A fitted model's guesses for real and hypothetical materials.

cubic LaTe (100)/trigonal B2O3 (01-11) interface
functional: ML-r2SCAN+rVV10
remark: this method failed a lab check
work of interfacial separation: 0.4 J m-2